Learned estimates of DFT results for known or invented materials.

rhombohedral In₇S₁₀ (R32); ML-r²SCAN+rVV10 and r²SCAN; Fröhlich α (electrons): 1.22
Li6WN4 (P42/nmc); ML-r2SCAN; Fröhlich α (electrons): 2.13
rhombohedral NaZn₂BO₃Cl₂ (R32); ML-r2SCAN; Fröhlich α (electrons): 2.72
orthorhombic strontium zinc oxide (Pnma); ML-r2SCAN; Fröhlich α (electrons): 1.72
rhombohedral K₂CdC₂O₆ (R-3m); ML-r2SCAN; Fröhlich α (electrons): 3.8
monoclinic InBSe₃ (Cc); ML-r²SCAN+rVV10 and r²SCAN; Fröhlich α (electrons): 0.74
hexagonal Na₂B₁₀H₁₀ (P6₄22); ML-r2SCAN; Fröhlich α (electrons): 4.7
hexagonal magnesium selenide (P6₃mc); ML-r2SCAN; Fröhlich α (electrons): 0.71